A fitted model's guesses for materials that may not exist

Crystal  Space group  Case  Method  Remark  Result
(201) Zn₂TcGa₆ surface  #21  -  ML-DFT-r2SCAN  -  surface energy 1.0 J/m²
Sc₃Hf₃W₄Pd₂  #123  -  ML-DFT-r2SCAN  -  bulk resistivity at room temperature 32 μΩ·cm
amorphous SiO₂ with a PtAl metal gate  -  -  ML-DFT-r2SCAN  a learned potential made the glass  work of separation with slabs frozen at the interface geometry 0.7 J/m²
CaScGaO4  Imma  (010) surface  ML-DFT-r2SCAN  -  surface energy 1.0 J/m²
ordered Ge₀.₄₃₇₅Si₀.₅₆₂₅  #1  -  ML-DFT-HSE06  -  high-frequency dielectric constant ε_∞ 13
RuBe4  Cmcm  (110) surface  ML-DFT-PBEsol  -  surface energy 2.4 J/m²
a-Al₂O₃-HfO₂-Nb₂O₅ (33.3 mol% Al₂O₃ and 21.7 mol% Nb₂O₅, balance HfO₂)  -  -  ML-DFT-r2SCAN  a learned potential made the glass  static dielectric constant 15
LaY₃Ti₄O₁₂  #6  -  ML-r2SCAN+U  -  CBM effective mass 3 m_0